Calculated results with some random noise added

At the approximate DFT (r2SCAN) level, migration of the Ga interstitial in ordered ferroelectric Hf₀.₅Zr₀.₅O₂ (space group No. 7) (1+ charge state) shows an Em along [1 0 0] of 1.4 eV.
At the approximate DFT (r2SCAN) level, O migration by the interstitial mechanism in TaC (space group Fm-3m) (rock-salt) shows a barrier to long-range migration in three dimensions of 0.51 eV.
At the approximate hybrid DFT (HSE06) level, the vacancy-vacancy pair (V_{O}–V_{O}) in monoclinic zirconia shows a trap level Et − Ev (+3/+4) of 2.88 eV.
According to approximate hybrid DFT (HSE06), a vacancy of O next to a vacancy of O in alpha-Al2O3 (space group R-3c) (remark: v_O–v_O(-4) may not be converged; the host may rearrange around v_O–v_O(-4)) has a trap level Et − Ev (-4/-2) of 7.79 eV.
At the approximate hybrid DFT (HSE06) level, the Cl-H pair (Cl_{Te}–Hᵢ) in cubic zinc telluride (space group No. 216) shows an Eb (isolated defects minus complex) for Cl_{Te}⁺¹ + Hᵢ⁺¹ -> (Cl_{Te}–Hᵢ)⁺² of -0.02 eV.
At the approximate hybrid DFT (HSE06) level, the Si-Li pair (Si_{Hf}–Liᵢ) in monoclinic hafnium oxide (space group No. 14) (remark: some electrons of Si_Hf(-2) may be the host's own) shows an Eb (isolated defects minus complex) for Si_{Hf}⁻² + Liᵢ⁺¹ -> (Si_{Hf}–Liᵢ)⁻¹ of 1.58 eV.
At the approximate hybrid DFT (HSE06) level, the Bi-Si pair (Bi_{Si}–Siᵢ) in diamond cubic silicon (space group No. 227) shows a trap level Et − Ev (0/+1) of 0.01 eV.
According to approximate DFT (r2SCAN), migration of the Co interstitial in 3C-silicon carbide (space group No. 216) (1+ charge state, unpaired electrons: 2) has a barrier to long-range migration in three dimensions of 2.44 eV.